Machine-learning estimates, not calculations

Q: What does estimated r2SCAN+rVV10 give for CoAl(110) on PtCoO2(01−12) (delafossite structure) (remark: this method has passed no lab check, and failed one on pairs that react)?
A: The ideal work of separation is 2.89 J m-2.

Task: estimate the estimated r2SCAN+rVV10 result for P63/mmc V2GaC(0001) on P4/mmm NbRu(110).
Answer: ideal work of separation 5.33 J m-2

Task: estimate the estimated r2SCAN+rVV10 result for Ia3̄ In₂O₃(110) covered by Im3̄m Li(100) (remark: this method failed a lab check: work of separation).
Answer: ideal work of separation 2.62 J m-2

Q: What does estimated r2SCAN+rVV10 give for R3̄m NiCl₂(0001) covered by I4/mmm Bi₂O₂Se(101)?
A: The ideal work of separation is 0.29 J m-2.

Q: What does estimated r2SCAN+rVV10 give for F4̄3m ZnTe(110) covered by F4̄3m ScPtSb(100)?
A: The ideal work of separation is 0.79 J m-2.

Task: estimate the estimated r2SCAN+rVV10 result for P2₁3 OsSi(100) covered by P4₂/mnm ZnSb₂O₆(100).
Answer: ideal work of separation 2.87 J m-2

Task: estimate the estimated r2SCAN+rVV10 result for R3̄m SnSb₂Te₄(0001) covered by P4/mmm TiAl(101) (remark: this method failed a lab check: work of separation).
Answer: ideal work of separation 1.25 J m-2

Task: estimate the estimated r2SCAN+rVV10 result for Cu(001) in contact with W₂C(101) (ζ-Fe2N type) (remark: this method has passed no lab check, and failed one on pairs that react).
Answer: ideal work of separation 3.43 J m-2

Q: What does estimated r2SCAN+rVV10 give for P6₃/mmc Ti₂GaC(0001) covered by R3̄m PdCoO₂(0001)?
A: The ideal work of separation is 7.02 J m-2.

Task: estimate the estimated r2SCAN+rVV10 result for Im-3m V(111) on F-43m BN(110) (remark: this method failed a lab check: work of separation).
Answer: ideal work of separation 3.14 J m-2

Task: estimate the estimated r2SCAN+rVV10 result for Fm3̄m K₂SnCl₆(110) covered by Fm3̄m Rh₂P(110) (remark: this method failed a lab check: work of separation).
Answer: ideal work of separation 0.67 J m-2

Q: What does estimated r2SCAN+rVV10 give for I-42d ZnSnP2(110) on Fm-3m NaCl(100)?
A: The ideal work of separation is 0.33 J m-2.